A fitted model's guesses for materials that may not exist

Task: estimate the ML-r2SCAN+rVV10 result for Ag$_{2}$ZrCl$_{6}$ [P4$_{2}$/mnm].
Answer: hole mass 1.73 m_e

Q: What does ML-DFT (r2SCAN) give for Cs$_{4}$ZnFe$_{4}$Si$_{2}$S$_{13}$ [I$\bar{4}$c2]?
A: The bulk modulus is 22.8 GPa.

Q: What does ML-r2SCAN on a learned potential's paths give for sodium vacancy ($\mathrm{V_{Na}}$) diffusion in Na$_{6}$SbPSe$_{4}$S$_{4}$ [C2] (ion charge: 1, path: the easiest)?
A: The migration barrier is 0.32 eV.

Task: estimate the ML-r2SCAN+rVV10 result for La$_{2}$OSe$_{2}$ [C2/m].
Answer: mean lattice thermal conductivity with one isotope of each element at 300 K by the Boltzmann equation in r2SCAN 3.04 W/(m K)

Task: estimate the ML-hybrid DFT (HSE06) result for Ac vacancy in AcScO3 [C2/c] (remark: further charges may be stable).
Answer: transition level above valence band (+1/0) 0.77 eV

Task: estimate the ML model of the study of adsorption in HSE06 (starting from r2SCAN's structures) result for the (100) surface plane of TlAl$_{5}$O$_{9}$ [C2/m].
Answer: adsorption energy of H2O by HSE06 -0.90 eV

Task: estimate the ML-hybrid DFT (HSE06) result for Al on Zn's site in YZnPO [R-3m] (remark: further charges may be stable).
Answer: transition level above valence band (0/-1) 1.87 eV

Q: What does ML-DFT (r2SCAN) give for Ba$_{5}$AgZn$_{2}$ [I4/mcm]?
A: The mean linear thermal expansion at 300 K is 20.9 ppm/K.